Machine-learning estimates, not calculations

We ran surrogate r2SCAN+rVV10 on RuO₂(110)/InSb(110) (remark: this method failed a lab check: work of separation) and found that its work of separation is 1.26 J/m².

We ran surrogate r2SCAN+rVV10 on ZrS₂(0001)/SiC₂N₄(111) and found that its work of separation is 0.44 J/m².

We ran surrogate r2SCAN+rVV10 on PbSe(111)/Na₃OCl(100) and found that its work of separation is 0.82 J/m².

When La₂Si₂O₇(001)/CaGeN₂(101) is calculated with surrogate r2SCAN+rVV10, the work of separation is 2.1 J/m².